a Ti₃Au contact to zinc oxide (0001) was studied in ML-r2SCAN with HSE06 band edges (remark: this method failed a lab check), where its n-type barrier height equals -0.67 eV.
a ScGa contact to aluminum phosphide (001) was studied in ML-r2SCAN with HSE06 band edges (remark: this method failed a lab check), where its n-type barrier height equals 0.31 eV.
Hf5Ga3 on CdSe(000-1) was studied in ML-r2SCAN with HSE06 band edges (remark: this method failed a lab check), where its n-type barrier height equals -0.01 eV.
Within ML-r2SCAN with HSE06 band edges, Ta5As4 on diamond(110) (remark: this method failed a lab check) is found to have an n-type barrier height of 4.27 eV.
a ScPd contact to F-terminated diamond(111) was studied in ML-r2SCAN with HSE06 band edges (remark: this method failed a lab check), where its n-type barrier height equals 0.49 eV.
a VRh contact to diamond(110) was studied in ML-r2SCAN with HSE06 band edges (remark: this method failed a lab check), where its n-type barrier height equals 4.22 eV.
a BaGe₆ contact to silicon(100), with interfacial N was studied in ML-r2SCAN with HSE06 band edges (remark: this method failed a lab check), where its n-type barrier height equals 0.57 eV.
a scandium monoselenide contact to diamond(111) was studied in ML-r2SCAN with HSE06 band edges (remark: this method failed a lab check), where its n-type barrier height equals 4.25 eV.
a ScIr₂ contact to c-BN(110) was studied in ML-r2SCAN with HSE06 band edges (remark: this method failed a lab check), where its n-type barrier height equals 2.84 eV.
Within ML-r2SCAN with HSE06 band edges, OsB2 on O-terminated diamond(110) (remark: this method failed a lab check) is found to have an n-type barrier height of 3.40 eV.
a NbPtSi contact to silicon(111), with interfacial Ca was studied in ML-r2SCAN with HSE06 band edges (remark: this method failed a lab check), where its n-type barrier height equals 0.43 eV.
VRh3 on AlAs(110) was studied in ML-r2SCAN with HSE06 band edges (remark: this method failed a lab check), where its n-type barrier height equals 0.87 eV.
an Au₂Bi contact to cadmium selenide (000-1) was studied in ML-r2SCAN with HSE06 band edges (remark: this method failed a lab check), where its n-type barrier height equals 0.16 eV.
HfNi2Ga on Ga2AsSb(001) was studied in ML-r2SCAN with HSE06 band edges (remark: this method failed a lab check), where its n-type barrier height equals 0.02 eV.
Within ML-r2SCAN with HSE06 band edges, a ruthenium aluminide contact to β-Ga₂O₃(001) (remark: this method failed a lab check) is found to have an n-type barrier height of 0.12 eV.
Within ML-r2SCAN with HSE06 band edges, TiRe on Si(110), with segregated Bi (remark: this method failed a lab check) is found to have an n-type barrier height of 0.31 eV.
Within ML-r2SCAN with HSE06 band edges, a dihafnium silicide contact to 4H-SiC(000-1) (remark: this method failed a lab check) is found to have an n-type barrier height of 1.05 eV.
Within ML-r2SCAN with HSE06 band edges, a BeCu contact to zinc oxide (000-1) (remark: this method failed a lab check) is found to have an n-type barrier height of 0.16 eV.
Within ML-r2SCAN with HSE06 band edges, a Zr₃Au contact to AlGaN₂(10-10) (remark: this method failed a lab check) is found to have an n-type barrier height of 1.55 eV.
an ErAu contact to gallium nitride (0001) was studied in ML-r2SCAN with HSE06 band edges (remark: this method failed a lab check; 4f levels left out), where its n-type barrier height equals 1.08 eV.
Ca2N on Si(001) was studied in ML-r2SCAN with HSE06 band edges (remark: this method failed a lab check), where its n-type barrier height equals 0.41 eV.
Within ML-r2SCAN with HSE06 band edges, a samarium contact to 4H-SiC(000-1) (remark: this method failed a lab check; 4f levels left out) is found to have an n-type barrier height of 2.24 eV.
a BaSi₆ contact to silicon(100), with interfacial C was studied in ML-r2SCAN with HSE06 band edges (remark: this method failed a lab check), where its n-type barrier height equals 0.60 eV.
a MoNi₃ contact to 6H-SiC(000-1) was studied in ML-r2SCAN with HSE06 band edges (remark: this method failed a lab check), where its n-type barrier height equals 1.19 eV.